Surrogate-model predictions

At the ML-r2SCAN+rVV10 level, NiGe (101) covered by Zr5Si3 (10-11) shows a work of separation of 3.37 J/m². According to ML-r2SCAN+rVV10, LiZnN (110) covered by SrCaSn (100) has a work of separation of 1.22 J/m².